Calculated results with some random noise added

{"compound": "2H-aluminium nitride", "system": "defect pair of a substitutional silicon impurity at the aluminum site and a substitutional titanium impurity at the aluminum site (SiAl–TiAl)", "method": "approximate HSE06", "binding energy of the complex (positive if bound) for neutral defects [eV]": 1.06}
{"compound": "4H-carborundum", "system": "defect pair of a substitutional fluorine impurity at the carbon site and a substitutional vanadium impurity at the silicon site", "method": "approximate HSE06", "binding energy of the complex (positive if bound) for (F_C-vanadium_Si)⁻¹ from F_C⁰ + vanadium_Si⁻¹ [eV]": 1.85}
{"compound": "orthorhombic HfO₂ (hafnium dioxide)", "space_group": "#29", "system": "defect pair of a substitutional strontium impurity at the hafnium site and a substitutional zirconium impurity at the hafnium site (SrHf–ZrHf)", "method": "approximate HSE06", "remark": "the host may rearrange around Sr_Hf–Zr_Hf(+2); the host may rearrange around Sr_Hf(+2)", "binding energy of the complex (positive if bound) for (Sr_Hf-Zr_Hf)⁺² from Sr_Hf⁺² + Zr_Hf⁰ [eV]": 0.09}
{"compound": "corundum (aluminium oxide)", "system": "defect pair of a substitutional carbon impurity at the oxygen site and a substitutional fluorine impurity at the oxygen site (CO–FO)", "method": "approximate HSE06", "remark": "C_O–F_O(+7) has rearranged away from the named sites; C_O–F_O(+7) may not be converged; C_O(+6) may not be converged", "binding energy of the complex (positive if bound) for (C_O-F_O)⁺⁷ from C_O⁺⁶ + F_O⁺¹ [eV]": -1.96}
{"compound": "monoclinic ZrO2", "space_group": "P21/c", "system": "vacancy of Zr next to interstitial H", "method": "approximate HSE06", "remark": "the host may rearrange around v_Zr–H_i(0); the host may rearrange around v_Zr(0); v_Zr can rearrange into a lower defect", "binding energy of the complex (positive if bound) for neutral defects [eV]": 5.11}